# Predictions of a model fitted to DFT for possibly hypothetical materials (not calculations)

bilayer Ti2SbS2; ML-r²SCAN+rVV10 (remark: this method failed a lab check); work of adhesion 0.396 J m⁻²
bilayer SrCNSCl(H2O); ML-r²SCAN+rVV10 (remark: this method failed a lab check); work of adhesion 0.559 J m⁻²
bilayer GeTeI; ML-r²SCAN+rVV10 (remark: this method failed a lab check); work of adhesion 0.237 J m⁻²
bilayer BaPdF4; ML-r²SCAN+rVV10 (remark: this method failed a lab check); work of adhesion 0.353 J m⁻²